Formula, Space group, Theory, Dielectric loss factor ε″ at 633 nm wavelength
orthorhombic NbFePd2, Pnn2, ML-r²SCAN, 32.5
tetragonal Ba2RhGa7, P-4m2, ML-r²SCAN, 24.3